Values estimated by a neural network for real and hypothetical materials (not simulated directly):

NbC(100)/MoO3(100) interface
functional: ML-r2SCAN+rVV10
interface dipole Δ: -2.88 eV

CdGeAs2(101)/tetragonal PbTiO3(100) interface
functional: ML-r2SCAN+rVV10
interface dipole Δ: 0.28 eV

WN(10-10)/orthorhombic perovskite BaTiO3(010) interface
functional: ML-r2SCAN+rVV10
interface dipole Δ: 1.73 eV

K(100)/FeSe2(010) interface
functional: ML-r2SCAN+rVV10
interface dipole Δ: -2.89 eV

AgInO2(01-12)/BiOCl(001) interface
functional: ML-r2SCAN+rVV10
interface dipole Δ: 0.19 eV

SiO2(101) [P4_12_12]/Bi2Te2S(0001) interface
functional: ML-r2SCAN+rVV10
interface dipole Δ: 2.19 eV

Ca3WO6(010)/NiFe2O4(100) [spinel (110)] interface
functional: ML-r2SCAN+rVV10
interface dipole Δ: -1.19 eV

I-43d Sc4C3(100) on R-3c Ga2O3(0001)
functional: ML-r2SCAN+rVV10
interface dipole Δ: -0.68 eV

F-43m AlP(110) on R3m GeTe(11-20)
functional: ML-r2SCAN+rVV10
interface dipole Δ: 0.11 eV

Co2FeAl(110)/RbHgF3(100) interface
functional: ML-r2SCAN+rVV10
interface dipole Δ: 0.05 eV

Fm-3m KF(100) on P42/mnm SnO2(110)
functional: ML-r2SCAN+rVV10
interface dipole Δ: -2.25 eV

Pd2Si(11-21)/InP(110) interface
functional: ML-r2SCAN+rVV10
interface dipole Δ: 0.44 eV

MgI2(0001)/HgCdO2(100) interface
functional: ML-r2SCAN+rVV10
interface dipole Δ: -0.35 eV

TiO2(112) [I4_1/amd]/ZnAl2O4(110) interface
functional: ML-r2SCAN+rVV10
interface dipole Δ: 0.11 eV

Sr3GaN3(0001)/cubic ZnS(110) interface
functional: ML-r2SCAN+rVV10
interface dipole Δ: -2.57 eV

Fm-3m Cu(111) on R-3m YOF(01-12), fit 2
functional: ML-r2SCAN+rVV10
interface dipole Δ: 1.13 eV